Estimates from a network trained on simulations for real and hypothetical materials (not calculations).

Task: estimate the ML-r2SCAN meta-GGA result for KZn2PAuF9 (space group P-1).
Answer: mean electron mass 1.11 electron masses

Task: estimate the ML-r2SCAN+U result for Ho₈Cr₇O₂₈(SO₄) (space group I222, #23).
Answer: mean electron mass 5.2 electron masses

Q: What does ML-r2SCAN meta-GGA give for Ca₆PaAg₉Sb₂O₁₈ (space group P1, #1)?
A: The mean electron mass is 0.62 electron masses.

Q: What does ML-r2SCAN meta-GGA give for cesium tetrafluorobromate (space group I4/mcm, #140)?
A: The mean electron mass is 1.78 electron masses.

Task: estimate the ML-r2SCAN+rVV10 result for C₁₀H₁₆CuIN₄S₂ (space group C2/c, #15).
Answer: mean electron mass 4.4 electron masses

Task: estimate the ML-r2SCAN+rVV10 result for BiAuMo2O8 (space group C2/m).
Answer: mean electron mass 1.59 electron masses

Q: What does ML-r2SCAN+rVV10 give for C₁₇H₁₄BrNO (space group P2₁, #4)?
A: The mean electron mass is 6.3 electron masses.

Q: What does ML-r2SCAN meta-GGA give for Cu₂F₅ (space group P1̄, #2)?
A: The mean electron mass is 2.55 electron masses.